Estimates for ideal, clean interfaces

{"compound": "ZnSe(110) (F-43m) with a NbGe2(10-10) (P6222) overlayer", "method": "ML-r²SCAN+rVV10", "remark": "this method failed a lab check: work of separation", "separation work [J/m2]": 1.12}
{"compound": "W(111) (Im-3m) with a V(110) (Im-3m) overlayer", "method": "ML-r²SCAN+rVV10", "separation work [J/m2]": 5.37}
{"compound": "RuB2(100) (Pmmn) with a PdCu3(111) (Pm-3m) overlayer", "method": "ML-r²SCAN+rVV10", "separation work [J/m2]": 3.61}
{"compound": "Bi12SiO20(110) (I23) with a Dy2O3(110) (Ia-3) overlayer", "method": "ML-r²SCAN+rVV10", "separation work [J/m2]": 1.54}